Machine-learning estimates, not calculations

## hexagonal BeO (11-20) grown on cubic Hg<sub>3</sub>S<sub>2</sub>Cl<sub>2</sub> (100)
surrogate r2SCAN+rVV10 results
interfacial work of separation: 0.42 J/m^2

## R3m RbIO3(11-20) on I4/mmm Nd2O2Te(103)
surrogate r2SCAN+rVV10 results
interfacial work of separation: 0.87 J/m^2

## I4/m Zr5Te4(110) on R-3m As(0001)
surrogate r2SCAN+rVV10 results
interfacial work of separation: 0.66 J/m^2

## NiAl (110) on top of NaF (001)
surrogate r2SCAN+rVV10 results
remark: this method failed a lab check: a work of adhesion's change between two substrates
interfacial work of separation: 0.45 J/m^2

## Ni (001) on top of YPO<sub>4</sub> (100)
surrogate r2SCAN+rVV10 results
remark: this method failed a lab check: a work of adhesion's change between two substrates
interfacial work of separation: 1 J/m^2

## tetragonal Ta<sub>2</sub>B (101) grown on orthorhombic Ca<sub>2</sub>Si (100)
surrogate r2SCAN+rVV10 results
remark: this method failed a lab check: work of separation
interfacial work of separation: 2 J/m^2

## cubic HfRu (100) grown on pyrite CuS<sub>2</sub> (100)
surrogate r2SCAN+rVV10 results
interfacial work of separation: 4.63 J/m^2

## F-43m AlP(100) on Fm-3m KI(100)
surrogate r2SCAN+rVV10 results
interfacial work of separation: 0.46 J/m^2

## cubic KCl (100) grown on hexagonal K<sub>3</sub>Sb (0001)
surrogate r2SCAN+rVV10 results
interfacial work of separation: 0.22 J/m^2

## orthorhombic IrGe (001) grown on tetragonal Ti<sub>3</sub>Ge (101)
surrogate r2SCAN+rVV10 results
interfacial work of separation: 3.93 J/m^2

## hexagonal C (0001) grown on cubic ScNiSb (110)
surrogate r2SCAN+rVV10 results
remark: this method failed a lab check: work of separation
interfacial work of separation: 0.39 J/m^2

## Fd-3m PrMg2(100) on Pm-3m Na3OCl(100)
surrogate r2SCAN+rVV10 results
remark: this method failed a lab check: work of separation
interfacial work of separation: 1.79 J/m^2